K4ReO4 [C2/m, #12] | ML-hybrid DFT (HSE06) | predicted minimum direct band gap: 1.84 eV
NaTcO4 [I-4] | ML-hybrid DFT (HSE06) | predicted minimum direct band gap: 4.85 eV
CsScBeSe3 [Cmcm, #63] | ML-r²SCAN+rVV10 | predicted minimum direct band gap: 1.94 eV
Cs6Mg5F16 [Cmce, #64] | ML-hybrid DFT (HSE06) | predicted minimum direct band gap: 8.73 eV
CsAgPdBr6 [P312, #149] | ML-r²SCAN+rVV10 | predicted minimum direct band gap: 0.71 eV
RbDy2MoIO9 [Pna21, #33] | ML-hybrid DFT (HSE06) (remark: 4f levels left out) | predicted minimum direct band gap: 4.33 eV
Ba4Tl3Se10 [P21/c, #14] | ML-hybrid DFT (HSE06) | predicted minimum direct band gap: 1.26 eV
Na2LiScCl6 [P4mm, #99] | ML-r²SCAN+rVV10 | predicted minimum direct band gap: 4.24 eV
SrCaO2 [Cm, #8] | ML-r²SCAN+rVV10 | predicted minimum direct band gap: 3.86 eV
La7ScMo6O30 [R-3, #148] | ML-hybrid DFT (HSE06) | predicted minimum direct band gap: 4.23 eV
Os2HfSi [Fm-3m, #225] | ML-hybrid DFT (HSE06) | predicted minimum direct band gap: 1.06 eV
C16H24Al2P2 [P-1, #2] | ML-r²SCAN+rVV10 | predicted minimum direct band gap: 4.00 eV
Zr3Ta(PO4)4 [Pm, #6] | ML-r²SCAN+U | predicted minimum direct band gap: 1.01 eV
Ga2MoS4(TeS3) [R-3] | ML-DFT (r2SCAN) | predicted minimum direct band gap: 0.58 eV
ScLa3Ti4Si2O18 [P21, #4] | ML-hybrid DFT (HSE06) | predicted minimum direct band gap: 4.49 eV
LiGa4AlO8 [F-43m, #216] | ML-hybrid DFT (HSE06) | predicted minimum direct band gap: 5.36 eV